Estimated by a model fitted to DFT

Task: estimate the surrogate HSE06 result for Cd on Si's site next to Ga on Si's site in 4H-SiC [P63mc].
Answer: binding energy (positive if they attract) (between neutral defects) 0.38 eV

Q: What does surrogate r2SCAN give for Pt migration by the interstitial mechanism in ZnS [F-43m] (zinc-blende, charge +1)?
A: The migration barrier is 0.44 eV.

Q: What does ML-HSE06 give for a Zn_{Sc}-Zr_{Sc} pair in C-type Sc2O3 (remark: shallow levels aren't counted)?
A: The transition level above valence band (0/-2) is 5.26 eV.

Q: What does ML-estimated HSE06 give for a Te_{O}-Zr_{Si} pair in α-quartz SiO2 [No. 154] (remark: shallow levels aren't counted)?
A: The transition level above valence band (0/-1) is 6.97 eV.

Q: What does ML-HSE06 give for a pair made of sodium at an interstitial site and vanadium at an interstitial site in Si-I?
A: The binding energy (positive if they attract) (Na_i(+1) + vanadium_i(+1) → Na_i–vanadium_i(+2)) is -0.06 eV.

Task: estimate the ML-estimated HSE06 result for Fe on Ga's site next to Mo on Ga's site in beta-Ga2O3 [C2/m].
Answer: binding energy (positive if they attract) (Fe_Ga(0) + Mo_Ga(+3) → Fe_Ga–Mo_Ga(+3)) -0.03 eV

Q: What does surrogate HSE06 give for Zr on Si's site next to interstitial H in β-Si3N4 [P63/m]?
A: The binding energy (positive if they attract) (Fermi level at mid-gap) is 0.31 eV.

Q: What does ML-estimated HSE06 give for a Re_{Al}-Ti_{Al} pair in α-Al2O3 (remark: shallow levels aren't counted)?
A: The transition level above valence band (+5/+4) is 0.23 eV.

Task: estimate the ML-HSE06 result for a La_{Zr}-Zn_{Zr} pair in m-ZrO2 (remark: shallow levels aren't counted).
Answer: transition level above valence band (-1/-3) 1.81 eV

Task: estimate the ML-HSE06 result for a Ta_{Hf}-Ti_{Hf} pair in monoclinic HfO2 [No. 14] (remark: shallow levels aren't counted).
Answer: transition level above valence band (+1/0) 3.48 eV

Task: estimate the ML-estimated HSE06 result for tellurium diffusing interstitially in wurtzite AlN (q=+2).
Answer: migration barrier 1.76 eV

Task: estimate the surrogate HSE06 result for a Si_{In}-Mn_{i} pair in zinc-blende InP (remark: shallow levels aren't counted).
Answer: transition level above valence band (+2/+1) 0.69 eV

Q: What does ML-HSE06 give for a Ca_{Ga}-H_{i} pair in InGaZnO4 [No. 10] (ordered alloy)?
A: The binding energy (positive if they attract) (Fermi level at the valence band's top) is 0.26 eV.

Task: estimate the ML-estimated HSE06 result for C on O's site next to Ca on Hf's site in HfZrO4 [Pc] (an ordered alloy) (remark: shallow levels aren't counted).
Answer: transition level above valence band (+4/+2) 2.88 eV

Task: estimate the surrogate HSE06 result for a N_{B}-Cr_{i} pair in h-BN.
Answer: binding energy (positive if they attract) (N_B(+1) + Cr_i(+1) → N_B–Cr_i(+2)) 1.15 eV

Q: What does estimated HSE06 give for N on P's site next to Nb on Ga's site in zinc-blende GaP [F-43m] (remark: shallow levels aren't counted)?
A: The transition level above valence band (+2/+1) is 0.37 eV.

Task: estimate the surrogate HSE06 result for a Ba_{Si}-V_{N} pair in sinoite (Si2N2O) (remark: shallow levels aren't counted).
Answer: transition level above valence band (-2/-3) 5.62 eV

Q: What does ML-predicted HSE06 give for Mo on Sn's site next to Zn on Sn's site in rutile SnO2 [P42/mnm]?
A: The binding energy (positive if they attract) (Mo_Sn(+2) + Zn_Sn(0) → Mo_Sn–Zn_Sn(+2)) is 0.63 eV.

Q: What does ML-estimated r2SCAN give for gold diffusing interstitially in orthorhombic YF3 (q=+1)?
A: The migration barrier is 1.15 eV.

Task: estimate the ML-HSE06 result for a Cd_{Ga}-Na_{i} pair in wurtzite GaN [No. 186].
Answer: binding energy (positive if they attract) (between neutral defects) 3.36 eV

Task: estimate the estimated r2SCAN result for arsenic diffusing interstitially in zinc-blende ZnTe (q=+3).
Answer: migration barrier 1.23 eV

Task: estimate the ML-predicted r2SCAN result for vacancy-mediated tellurium diffusion on the carbon sublattice in diamond-cubic C (q=-1).
Answer: migration barrier 10.25 eV

Q: What does ML-HSE06 give for a F_{S}-Be_{i} pair in 2H-MoS2?
A: The binding energy (positive if they attract) (Fermi level at mid-gap) is 1.13 eV.

Q: What does estimated HSE06 give for a P_{La}-Te_{O} pair in hexagonal La2O3 [No. 164]?
A: The binding energy (positive if they attract) (P_La(-3) + Te_O(-1) → P_La–Te_O(-4)) is 1.55 eV.